# ML estimates for materials that may not exist

When Cs3AcTa2O8 in P-3m1 is calculated with ML-r2SCAN, the valence-band hole effective mass is 7.1 mₑ.

When C12H12ZnCl2N2 in C2/c, monoclinic is calculated with ML-r2SCAN+rVV10, the valence-band hole effective mass is 6.4 mₑ.

When lithium copper vanadium sulfide (Li2CuVS4) in P-42m, tetragonal is calculated with ML-r2SCAN+rVV10, the valence-band hole effective mass is 1.79 mₑ.

When Sc2(TeO3)3 in Cc, monoclinic is calculated with ML-r2SCAN, the valence-band hole effective mass is 5.3 mₑ.

We ran ML-r2SCAN+rVV10 on rubidium cerium silver sulfide (Rb2CeAg2S4) in C2/m, monoclinic and found that its valence-band hole effective mass is 1.41 mₑ.

We ran ML-r2SCAN on RbNaZnP2O7 in P3m1, trigonal and found that its valence-band hole effective mass is 3.5 mₑ.

We ran ML-r2SCAN+U on Ca2Mg2ClF7 in P2_1/m, monoclinic and found that its valence-band hole effective mass is 5.4 mₑ.

When KC2N2Br in C2/m, monoclinic is calculated with ML-r2SCAN+rVV10, the valence-band hole effective mass is 2.91 mₑ.

When Cs4SrCaBe2Cu2O8 in P21/m is calculated with ML-r2SCAN, the valence-band hole effective mass is 5.8 mₑ.

When LaF3 in C2/m is calculated with ML-r2SCAN+rVV10, the valence-band hole effective mass is 4.0 mₑ.

We ran ML-r2SCAN+U on Tl2Zn(H2P2O7)2·2H2O in P-1, triclinic and found that its valence-band hole effective mass is 6.0 mₑ.

When Nb8Al3V2Cd3Sb3Te11 in Pmn2_1, orthorhombic is calculated with ML-r2SCAN, the valence-band hole effective mass is 1.48 mₑ.

When C6H18N2F6S2Zn in C2/c, monoclinic is calculated with ML-r2SCAN+rVV10, the valence-band hole effective mass is 8.6 mₑ.

When CsPO3 in P2_12_12_1, orthorhombic is calculated with ML-r2SCAN, the valence-band hole effective mass is 16.2 mₑ.

When Cs5MgPdCBr10 in P4/nmm is calculated with ML-r2SCAN+rVV10, the valence-band hole effective mass is 2.71 mₑ.

When barium cobalt bromide (BaCoBr4) in I4_1/amd, tetragonal is calculated with ML-r2SCAN+U+rVV10, the valence-band hole effective mass is 6.4 mₑ.

When lanthanum molybdenum fluoride (LaMoF6) in C2/m, monoclinic is calculated with ML-r2SCAN+U, the valence-band hole effective mass is 11.9 mₑ.

When CsTlC3S4 in Fmmm is calculated with ML-r2SCAN+rVV10, the valence-band hole effective mass is 1.52 mₑ.

When Si3As2Se3 in P2_1, monoclinic is calculated with ML-r2SCAN+rVV10, the valence-band hole effective mass is 1.03 mₑ.

We ran ML-r2SCAN+U on calcium iron tantalum oxide (CaFeTaO5) in C2/c, monoclinic and found that its valence-band hole effective mass is 4.0 mₑ.

We ran ML-r2SCAN on C6H9Br2IN2 in C2, monoclinic and found that its valence-band hole effective mass is 4.6 mₑ.

We ran ML-r2SCAN on CaCu(SO4)2 in P-3m1, trigonal and found that its valence-band hole effective mass is 3.9 mₑ.

When NaKGeSe3 in C2/m, monoclinic is calculated with ML-r2SCAN+rVV10, the valence-band hole effective mass is 1.57 mₑ.

We ran ML-r2SCAN on BaNd2Ir2H12Te in C2/m, monoclinic and found that its valence-band hole effective mass is 1.06 mₑ.

We ran ML-r2SCAN on calcium nickel fluoride (CaNiF4) in Pnc2, orthorhombic and found that its valence-band hole effective mass is 19.3 mₑ.

When CsAcGdW3Cl12 in P2_1/m, monoclinic is calculated with ML-r2SCAN+U, the valence-band hole effective mass is 7.8 mₑ.

We ran ML-r2SCAN on calcium zinc aluminum fluoride (Ca2ZnAlF9) in Pnma, orthorhombic and found that its valence-band hole effective mass is 13.7 mₑ.

When potassium thallium tungsten sulfide (K3TlW2S8) in P-3m1, trigonal is calculated with ML-r2SCAN+rVV10, the valence-band hole effective mass is 1.39 mₑ.

When Na3Ac2YS6 in C2/m is calculated with ML-r2SCAN, the valence-band hole effective mass is 1.64 mₑ.

When NaLiBaGeO4 in P-1 is calculated with ML-r2SCAN, the valence-band hole effective mass is 5.9 mₑ.

When Na2MoRhSO9 in P4bm, tetragonal is calculated with ML-r2SCAN, the valence-band hole effective mass is 6.8 mₑ.

We ran ML-r2SCAN+U on ThPt(CO3)2 in R-3, rhombohedral and found that its valence-band hole effective mass is 4.4 mₑ.